Estimates, from a fitted model

# ML-estimated total thermal conductivity [W m⁻¹ K⁻¹]; ML-estimated volume per atom [Å^3]
MgPtF6 3.49, 12.3
Cu1 Ga2 Li1 Se4 2.96, 22
PrCoSn 2.12, 22
Ag5 K1 Te3 0.210, 26
LaBS3O12 2.79, 13.1
Sb3FeLaSe7 0.63, 26
tetragonal As1 La1 O1 S2 (P4/nmm) 1.79, 21
Fe1 Si1 Te3 1.88, 27